Within ML-r2SCAN shifted to the HSE06 gap, RaCa2BeSi2O8 (P21) is found to have a constringence of 65.
Within ML-r2SCAN+rVV10 shifted to the HSE06 gap, Fr2BaSiS4 (I-42m) is found to have a constringence of 23.2.
Within ML-r2SCAN+rVV10 shifted to the HSE06 gap, FrNaCdS2 (I-4m2) is found to have a constringence of 12.2.
triclinic C6H15BaO13S3 (P-1, no. 2) was studied in ML-r2SCAN+rVV10 shifted to the HSE06 gap, where its constringence equals 42.5.
orthorhombic Mg2TiO2(BO3) (Pbam, no. 55) was studied in ML-r2SCAN+U shifted to the HSE06 gap, where its constringence equals 34.9.
hexagonal YAl(BO3)2 (P63/m, no. 176) was studied in ML-r2SCAN shifted to the HSE06 gap, where its constringence equals 71.
Within ML-r2SCAN+rVV10 shifted to the HSE06 gap, monoclinic Cs2NaIrCl6 (C2/c, no. 15) is found to have a constringence of 32.9.
Within ML-r2SCAN shifted to the HSE06 gap, rhombohedral KTaF6 (potassium hexafluorotantalate(V)) (R-3, no. 148) is found to have a constringence of 78.
Ca4SbCl5 (C2/m) was studied in ML-r2SCAN+rVV10 shifted to the HSE06 gap, where its constringence equals 7.7.
monoclinic Bi3NbO7 (Pm, no. 6) was studied in ML-r2SCAN shifted to the HSE06 gap, where its constringence equals 18.6.
monoclinic K2LaBiTe4 (P2/m, no. 10) was studied in ML-r2SCAN+rVV10 shifted to the HSE06 gap, where its constringence equals 4.81.
monoclinic YCo3Se6 (C2/m, no. 12) was studied in ML-r2SCAN+U shifted to the HSE06 gap, where its constringence equals 7.1.
orthorhombic BiReO5 (P212121, no. 19) was studied in ML-r2SCAN shifted to the HSE06 gap, where its constringence equals 18.8.
Within ML-r2SCAN+rVV10 shifted to the HSE06 gap, triclinic Mn13H16LiBrN2 (P-1, no. 2) is found to have a constringence of 8.8.
Within ML-r2SCAN shifted to the HSE06 gap, TlBi2YO6 (R3) is found to have a constringence of 17.2.
Within ML-r2SCAN shifted to the HSE06 gap, triclinic B25GaO39 (P1, no. 1) is found to have a constringence of 82.
Within ML-r2SCAN+rVV10 shifted to the HSE06 gap, monoclinic C2H8Cl5Hg2O (P21/c, no. 14) is found to have a constringence of 24.2.
In2AlF5 (Pcca) was studied in ML-r2SCAN+rVV10 shifted to the HSE06 gap, where its constringence equals 9.4.
Within ML-r2SCAN shifted to the HSE06 gap, orthorhombic Na4SnSe4 (Cmcm, no. 63) is found to have a constringence of 9.2.
Within ML-r2SCAN shifted to the HSE06 gap with spin–orbit coupling, rhombohedral AlAsF6 (R-3, no. 148) is found to have a constringence of 39.6.
Within ML-r2SCAN shifted to the HSE06 gap, monoclinic Sr2(OH)2ICl (Cm, no. 8) is found to have a constringence of 37.7.
Within ML-r2SCAN shifted to the HSE06 gap, Rb2HgB9Se9 (P-1) is found to have a constringence of 12.9.
Within ML-r2SCAN shifted to the HSE06 gap, CaLaCrTiO6 (Pc) is found to have a constringence of 24.7.
Within ML-r2SCAN+rVV10 shifted to the HSE06 gap, triclinic C10H8Br4O2 (P-1, no. 2) is found to have a constringence of 25.3.